To the reader: each result here is what a machine-learned model estimates the named functional would give, not a calculation or measurement. Some random noise has been added.

Estimated r2SCAN+rVV10 | C49-type TiSi2(001) covered first with a sheet density of 6.3e14 B atoms per cm² and then with Ag(111) (remark: this method has passed no lab check, and failed one on pairs that react) | relaxed work of separation (cost per unit area of detaching the film, with the impurity on the more favourable face) | 1.71 J/m2
In the case of the Pt_i defect in the interfacial region of a-Al0.6Ti0.4O1.7/Si(001) (remark: an idealized interface; a learned potential made the glass), the segregation energy from estimated r2SCAN is -0.8 eV.
The segregation energy for interstitial Fe at the CaGe (CrB type)/Ge(001) interface (remark: an idealized interface), according to estimated r2SCAN, is about -1.11 eV.
The estimated r2SCAN+rVV10 work of separation for the W(110)/Sc2O3(110) interface with O at an areal density of 7.3 nm^-2 (remark: this method failed a lab check: a work of adhesion's change between two substrates) is 1.7 J/m2.
Within estimated r2SCAN+rVV10, the relaxed work of separation (cost per unit area of detaching the film, with the impurity on the more favourable face) for an overlayer of CuAu(101) on Li3PO4(110) with 6.5e14 F atoms per square centimetre at the buried interface (remark: this method failed a lab check: a work of adhesion's change between two substrates) comes to about 0.71 J/m2.
With the estimated HSE06 functional, the pairing energy (neutral defects, positive if bound) for the Be-Cl pair (Be_Cu–Cl_i) in Cu2O (red copper oxide) (#224) works out to 2.9 eV.
Density functional theory with estimated r2SCAN puts the best-site segregation energy for the Mo interstitial at an interface site in the PtGe2/Si(110) stack (remark: an idealized interface) at -2.26 eV.
